Neural-network predictions for real and hypothetical materials (not calculations)

Q: What does ML-DFT-HSE06 give for NiCoZr10K2Se16 [Pm]?
A: The predicted E_g is 0.0 eV.

Q: What does ML-r2SCAN+rVV10 give for amorphous Hf56La25Fe19 oxynitride with 25% N (remark: a learned potential made the glass)?
A: The Young's modulus of elasticity is 119 GPa.

Q: What does ML-DFT-r2SCAN give for Ti3Ta6C3S8 [R-3m]?
A: The K_0 is 86 GPa.

Q: What does ML-DFT-HSE06 give for HfNAt [Pmmn]?
A: The predicted E_g is 1.9 eV.

Q: What does an ML model of a learned potential give for glassy SiTaAlON (24.4 at.% Si, 8.4 at.% Ta, 3.6 at.% Al, 40 at.% O and 23.5 at.% N)?
A: The density is 4.0 g/cc.

Q: What does ML-r2SCAN+rVV10 give for KSnAs (10-10) (P63mc) deposited on GaF3 (10-14) (R-3c) (remark: this method failed a lab check)?
A: The work of separation (WoS) is 0.9 J/m².

Task: estimate the ML-DFT-HSE06 result for Cu8Fe6Sc9Si4O34 [P4mm].
Answer: predicted E_g 1.4 eV

Task: estimate the ML model of a learned potential result for amorphous As23Ga3S53Se21.
Answer: density 3.1 g/cc

Q: What does ML-DFT-r2SCAN give for FeNbB2 [Pnma]?
A: The bulk resistivity at room temperature is 47 μΩ cm.

Q: What does ML-DFT-r2SCAN give for Zn3CaCs4F12 [R-3m]?
A: The heat of formation is -3.1 eV/atom.

Task: estimate the ML-DFT-r2SCAN result for a WGe2 contact on CdTe (110).
Answer: interfacial energy 1.4 J/m²

Task: estimate the ML-DFT-r2SCAN result for SnZn2SiP4 [I-4].
Answer: predicted E_g 1.5 eV